Values estimated by a neural network for materials that may not exist (not simulated directly).

C18H10S2 in P2_1/c by ML-r²SCAN+rVV10 -> electron effective mass 4 m_e